A fitted model's guesses for materials that may not exist

1. BaInF6 (space group P-1, #2): ML-HSE06 ε_∞ 2.54
2. MgFe2F6 (space group R32, #155): ML-HSE06 ε_∞ 2.16
3. Zn4Cd3HgTe2Se6 (space group P1, #1): ML-r2SCAN and r2SCAN+rVV10 ε_∞ 7.32
4. NaInGeO4 (space group Cmcm): ML-r²SCAN ε_∞ 3.32
5. BaFeCrO4 (space group Imma, #74): ML-HSE06 ε_∞ 4.47
6. TlGeTaS5 (space group P4_122, #91): ML-r²SCAN ε_∞ 7.59
7. lead scandium tantalum oxide (space group Fm-3m, #225): ML-HSE06 ε_∞ 5.71
8. TiOSe (space group P213): ML-HSE06 ε_∞ 11.5
9. LiGeON (space group Pmc2_1, #26): ML-HSE06 ε_∞ 3.59
10. VTeO4F (space group Imm2): ML-HSE06 ε_∞ 4.35
11. NpH3CVO5 (space group P-1, #2): ML-HSE06 ε_∞ 3.69
12. BaCuPuS3 (space group Cmcm): ML-HSE06 ε_∞ 6.32
13. C13H11NO5 (space group P-1, #2): ML-r²SCAN r2SCAN-calculated ε_inf 3.06
14. GaRuO3 (space group R-3c, #167): ML-B3LYP ε_∞ 6.81
15. La4O4S3 (space group Amm2, #38): ML-r²SCAN ε_∞ 5.34
16. FeAlTiS5 (space group Cmc2_1, #36): ML-HSE06 ε_∞ 9.2
17. LiFeS2 (space group I-42d): ML-r2SCAN and HSE06 ε_∞ 5.54
18. MgBaSiO4 (space group Pnma, #62): ML-HSE06, on the structure from r2SCAN+U ε_∞ 2.88
19. C13H12AgN3O3 (space group P-1, #2): ML-r²SCAN ε_∞ 3.10
20. MgV2O6 (space group C2/m): ML-r²SCAN r2SCAN-calculated ε_inf 4.50
21. TiAl4SnO10 (space group P1, #1): ML-r²SCAN r2SCAN-calculated ε_inf 3.78
22. NiPdF6 (space group R-3, #148): ML-r2SCAN+U and HSE06 ε_∞ 3.32
23. Mg4BeHgTe3Se3 (space group Pmn21): ML-r²SCAN ε_∞ 5.72
24. Sr5B3Sb2Te4F17 (space group P-1): ML-HSE06 ε_∞ 4.01
25. K2UTiTe2O13 (space group P-3, #147): ML-r²SCAN ε_∞ 3.50
26. Ru(N3)Cl (space group P2_1/m, #11): ML-r2SCANh ε_∞ 5.45
27. Zn3SeS2 (space group Cc, #9): ML-HSE06 ε_∞ 5.49
28. MnSnSbO6 (space group P4_2nm, #102): ML-r2SCAN+U and HSE06 ε_∞ 4.44
29. Ba3Sr2Hf5Ag6F36 (space group R-3m, #166): ML-r²SCAN ε_∞ 2.55
30. B2Si4O11 (space group P-1, #2): ML-r²SCAN r2SCAN-calculated ε_inf 2.33
31. K3BiTe3 (space group P2_13, #198): ML-HSE06 ε_∞ 5.42
32. MnHg3Te4 (space group Amm2, #38): ML-r2SCANh ε_∞ 10.1